Bi2MnHfS6 (Pbcn, no. 60) was studied in ML-r2SCAN+rVV10 (remark: without LO-TO splitting), where its top zone-centre optical mode equals 352 cm^-1. Within ML-r2SCAN, a ScZr3Sn2(112) slab (P-4m2, no. 115) is found to have an E_vac − EF of 3.91 eV.